Within ML-r2SCAN meta-GGA, Sr₂RhH₅ (I4mm) (at 300 K) is found to have a median free path (heat carriers) of 28.0 nm. AlV₂O₆ (C2/c) (at 300 K) was studied in ML-r2SCAN meta-GGA, where its median free path (heat carriers) equals 14.7 nm. Hf₃CrO₈ (P6₃mc) (at 300 K) was studied in ML-r2SCAN meta-GGA, where its median free path (heat carriers) equals 50 nm. Within ML-r2SCAN meta-GGA, Cs₂Na₄V₄Pd₂O₁₅ (P-1) (at 300 K) is found to have a median free path (heat carriers) of 6.7 nm.